Calculated results with some random noise added

Q: What does approximate HSE give for the Al_Si-Al_Si complex in 3C-silicon carbide [F-43m]?
A: The (0/-) charge transition level below the CBM is 2.24 eV.

Q: What does approximate r²SCAN give for vanadium migration by the vacancy mechanism in Pt [Fm-3m] (fcc, on Pt's site, paired with a vacancy of Pt) (remark: In r2SCAN the guest polarises the host, so that the supercell has 14 Bohr magnetons at the lowest form, and 4 at the saddle)?
A: The migration barrier in all three dimensions is 1.39 eV.

Q: What does approximate HSE give for the V_C defect in carbon [Fd-3m]?
A: The (2+/+) charge transition level above the VBM is 0.61 eV.

Q: What does approximate HSE give for the Li_Al-C_N complex in w-aluminum nitride (remark: C_N–Li_Al(+3) can rearrange into a lower defect; C_N–Li_Al(+2) has rearranged away from the named sites; C_N–Li_Al can rearrange into a lower defect)?
A: The (3+/2+) charge transition level above the VBM is 0.72 eV.

Task: estimate the approximate HSE result for the Re_Mo-O_S complex in 2H-molybdenum disulfide [P63/mmc] (remark: at or just beyond a band edge in HSE06).
Answer: (0/-) charge transition level above the VBM 1.24 eV

Task: estimate the approximate HSE result for the Sc_Hf-N_O complex in HZO [Pc] (ordered mixed crystal) (remark: the host may rearrange around N_O–Sc_Hf(+4)).
Answer: (4+/3+) charge transition level above the VBM 1.28 eV

Q: What does approximate r²SCAN give for Zn interstitial migration in garnet YAG [Ia-3d] (doubly positive)?
A: The migration barrier in all three dimensions is 0.91 eV.

Task: estimate the approximate HSE result for the Y_Zr-Y_Zr complex in m-zirconia (remark: the host may rearrange around Y_Zr–Y_Zr(+2); the host may rearrange around Y_Zr–Y_Zr(+1)).
Answer: (2+/+) charge transition level below the CBM 5.35 eV